Surrogate-model predictions

ML-predicted r2SCAN+rVV10 gives Ag(100) [Fm-3m] on a Mg2SiO4(101) [Pnma] substrate (remark: this method failed a lab check: work of separation) a work of separation of 0.99 J m⁻².

ML-predicted r2SCAN+rVV10 predicts that Mo3Al2C(110) [P4132] on a TaP(001) [I41md] substrate has a work of separation of 4.73 J m⁻².

ML-predicted r2SCAN+rVV10 predicts that Zr(0001) deposited on Ta-terminated tungsten carbide-type TaN(10−11) (remark: this method has passed no lab check, and failed one on pairs that react) has a work of separation of 4.33 J m⁻².

ML-predicted r2SCAN+rVV10 gives Bi2Ir2O7(100) [Fd-3m] on a MgCu2(110) [Fd-3m] substrate a work of separation of 2.94 J m⁻².